Q: What does ML-DFT-r2SCAN give for a film of TiC on ZnTe(001)?
A: The interface energy E_int is 0.77 J/m^2.

Q: What does ML-DFT-r2SCAN give for a film of PtBi on 6H-SiC(0001)?
A: The interface energy E_int is 0.83 J/m^2.

Task: estimate the ML-DFT-r2SCAN result for a film of TaSi2 on InGaP2(001).
Answer: interface energy E_int 1.34 J/m^2

Q: What does ML-DFT-r2SCAN give for a film of TiAl2 on Si(110)?
A: The interface energy E_int is 0.88 J/m^2.

Q: What does ML-DFT-r2SCAN give for YAs on AlN(10-10)?
A: The interface energy E_int is 2.21 J/m^2.

Task: estimate the ML-DFT-r2SCAN result for WGe2 on 6H-SiC(0001).
Answer: interface energy E_int 2.06 J/m^2

Q: What does ML-DFT-r2SCAN give for a film of BaGe on c-BN(110)?
A: The interface energy E_int is 3.07 J/m^2.

Q: What does ML-DFT-r2SCAN give for MoNi4 on 3C-SiC(110)?
A: The interface energy E_int is 1.65 J/m^2.

Task: estimate the ML-DFT-r2SCAN result for a film of ScPt on CdTe(110).
Answer: interface energy E_int 0.26 J/m^2

Q: What does ML-DFT-r2SCAN give for TiIr3 on InGaP2(110)?
A: The interface energy E_int is 0.52 J/m^2.

Task: estimate the ML-DFT-r2SCAN result for a film of Ni2In3 on Cd2SeTe(001).
Answer: interface energy E_int 0.66 J/m^2

Q: What does ML-DFT-r2SCAN give for a film of Ni2In on InAs(110)?
A: The interface energy E_int is 0.38 J/m^2.

Q: What does ML-DFT-r2SCAN give for a film of ZrPd3 on AlN(0001)?
A: The interface energy E_int is 2.07 J/m^2.

Task: estimate the ML-DFT-r2SCAN result for a film of Ho on BAs(110).
Answer: interface energy E_int -2.61 J/m^2

Task: estimate the ML-DFT-r2SCAN result for a film of RuO2 on ZnO(000-1).
Answer: interface energy E_int 1.38 J/m^2

Q: What does ML-DFT-r2SCAN give for a film of Mo on InP(110)?
A: The interface energy E_int is 0.96 J/m^2.

Q: What does ML-DFT-r2SCAN give for a film of V2C on InP(110)?
A: The interface energy E_int is 1.20 J/m^2.

Q: What does ML-DFT-r2SCAN give for a film of Er3Si5 on GaN(10-10)?
A: The interface energy E_int is 0.12 J/m^2.

Task: estimate the ML-DFT-r2SCAN result for Zr2Ni on AlAs(001).
Answer: interface energy E_int -0.07 J/m^2

Task: estimate the ML-DFT-r2SCAN result for a film of TiPt8 on SiGe(110).
Answer: interface energy E_int -1.34 J/m^2

Task: estimate the ML-DFT-r2SCAN result for a film of Mo2N on ZnO(000-1).
Answer: interface energy E_int 0.17 J/m^2

Task: estimate the ML-DFT-r2SCAN result for a film of Nb6C5 on GaSb(001).
Answer: interface energy E_int 1.35 J/m^2

Q: What does ML-DFT-r2SCAN give for a film of Ca5Au3 on BP(110)?
A: The interface energy E_int is 0.61 J/m^2.

Q: What does ML-DFT-r2SCAN give for a film of ZrBi on 4H-SiC(0001)?
A: The interface energy E_int is 1.59 J/m^2.

Task: estimate the ML-DFT-r2SCAN result for a film of Fe3N on diamond(110).
Answer: interface energy E_int 4.55 J/m^2

Q: What does ML-DFT-r2SCAN give for a film of TiPt8 on 4H-SiC(0001)?
A: The interface energy E_int is 0.06 J/m^2.

Task: estimate the ML-DFT-r2SCAN result for a film of HfAl3 on CdS(0001).
Answer: interface energy E_int 0.22 J/m^2

Q: What does ML-DFT-r2SCAN give for a film of Mo3Si on α-Ga2O3(0001)?
A: The interface energy E_int is 0.66 J/m^2.

Task: estimate the ML-DFT-r2SCAN result for a film of MoN on 4H-SiC(000-1).
Answer: interface energy E_int -2.77 J/m^2

Q: What does ML-DFT-r2SCAN give for a film of ScZn on β-Ga2O3(001)?
A: The interface energy E_int is -3.82 J/m^2.

Q: What does ML-DFT-r2SCAN give for CaSi on β-Ga2O3(100)?
A: The interface energy E_int is -3.45 J/m^2.

Task: estimate the ML-DFT-r2SCAN result for a film of Ta2C on ZnSe(001).
Answer: interface energy E_int 0.98 J/m^2